Learned estimates of DFT results for possibly hypothetical materials

Crystal  Space group  System  Functional  Remark  Result
tetragonal CeMgSn2  No. 121  -  ML-DFT (r2SCAN)  -  bare plasma frequency ωpl 1.69 eV
SrZnGa2S5  Cm  Li on Zn's site  ML-hybrid DFT (HSE06)  further charges may be stable  (0/-) charge transition level above the VBM 0.50 eV
Ba0.5Pb0.5HfO3/Sr0.5Pb0.5HfO3 on SrHfO3(001)  -  -  an ML model of a dielectric-dependent hybrid + SOC  this method failed a lab check  VBO (Ba0.5Pb0.5HfO3 − Sr0.5Pb0.5HfO3) -0.27 eV
Co0.81Hf0.04B0.15 metallic glass  -  -  ML-DFT (r2SCAN)  a learned potential made the glass; the modulus is about 15% above a fully relaxed glass's  modulus of elasticity 168 GPa
tetragonal Sc2RhPt5  No. 123  -  ML-DFT (r2SCAN)  -  G-modulus 102 GPa
zirconium diselenide monolayer/arsenic(0001) interface  -  -  ML-r²SCAN+rVV10  -  unrelaxed work of separation W_sep 0.30 J/m²
Gd7ScO12  C2/c  (11-1) surface  ML-DFT (r2SCAN)  -  specific surface energy 1.04 J/m²
Y2TeS2  C2/c  -  ML-r²SCAN+rVV10  -  G-modulus 25.9 GPa
Mg8Cu3NiP8Se8O24  P1  -  ML-hybrid DFT (HSE06)  -  optical dielectric constant 3.34
tetragonal CaYGaGeO6  No. 88  antisite Ga on the Ge sublattice, in the growth that favours it most  ML-r²SCAN with HSE06 band edges  further charges may be stable  formation energy ΔEf with the Fermi level at the center of the bandgap 0.07 eV
SrTcH9  P63/mmc  -  ML-hybrid DFT (HSE06)  -  estimated bandgap energy 4.44 eV
K2CrO3(SO4)  P42/n  -  ML-r²SCAN+rVV10, averaged at 300 K  -  average effective mass of holes 20.5 m₀
monoclinic MgAl3RuO8  No. 4  antisite Al on the Mg sublattice  ML-DD-RSH-CAM  further charges may be stable  (+/0) charge transition level above the VBM 2.91 eV
triclinic MnVSe3F  No. 1  -  ML-hybrid DFT (HSE06)  -  estimated bandgap energy 0.00 eV
CuAu(101) in contact with diniobium carbide (0001)  -  -  ML-r²SCAN+rVV10  this method failed a lab check  interfacial work of separation 4.02 J/m²
orthorhombic Zr8Cd3Co9Sn8  No. 47  -  ML-DFT (r2SCAN)  -  enthalpy of formation -0.34 eV/atom